Calculated results with some random noise added

{"compound": "alpha-gallium(III) nitride", "system": "pair made of a Sn atom occupying a Ga lattice site and a Si atom occupying a Ga lattice site (SnGa–SiGa)", "method": "approximate HSE06 hybrid DFT", "pair binding energy for n-type limit, E_F = E_c (energy cost of separating the pair) [eV]": -0.35}
{"compound": "4H-silicon carbide", "space_group": "P63mc, No. 186", "system": "pair made of a vacant C site and a vacant C site (VC–VC)", "method": "approximate HSE06 hybrid DFT", "pair binding energy for (Va_{C}–Va_{C})••• formed from Va_{C}• + Va_{C}•• (energy cost of separating the pair) [eV]": -0.35}
{"compound": "monoclinic ZrO2", "space_group": "P21/c", "system": "F on O's site next to Sr on Zr's site", "method": "approximate HSE06 hybrid DFT", "pair binding energy for (F_{O}–Sr_{Zr})′ formed from F_{O}• + Sr_{Zr}′′ (energy cost of separating the pair) [eV]": 1.34}